A fitted model's guesses for possibly hypothetical materials.

[ML-r²SCAN] CrCoFe₆ (space group #166): compression modulus = 169 GPa
[ML-r²SCAN] LaTiZn₃(010) (space group #63): work function φ = 3.25 eV
[ML-r²SCAN] CaCe₂O₄ (space group #62): αV/3 at 300 K = 12.9 10⁻⁶/K
[ML-r2SCAN+rVV10 with HSE06 band edges] tetragonal CuGaS₂(101) covered by cubic Li₂Se(111): ΔEv (Li₂Se relative to CuGaS₂) = -0.37 eV
[ML-r²SCAN] Ag₂NbSb (space group #125): plasma energy ħω_p = 4.06 eV
[ML-r²SCAN] TbMgSn (space group I4/mmm): plasma energy ħω_p = 3.04 eV
[ML-r²SCAN] Ti₈MoGa₂(001) (space group #71): work function φ = 4.02 eV
[ML-HSE06] Sr₃Al₂As₄ (space group #15), Si_Al defect (remark: further charges may be stable): ε(+/0) − Ev = 1.50 eV